Estimates, from a fitted model

# ML-estimated thermal conductivity [W/(m K)]; ML-estimated atomic volume [Å³]
Rb2AlAsH2O5 | 1.05 14.91
Zn0.92Be0.08Se | 6.0 22.2
ZrH<sub>5</sub>Ti<sub>5</sub>I<sub>3</sub> | 4.95 14.76
Ga<sub>2</sub>Rh | 21.9 15.05
Al<sub>0.01</sub>Ag<sub>0.99</sub>In<sub>2</sub> | 63 22.1
Cu12Sb4Te13 | 1.31 24.5
Cu<sub>3</sub>BaS<sub>3.7</sub>Se<sub>0.3</sub> | 0.75 20.0
LiBiTe2 | 0.70 28.9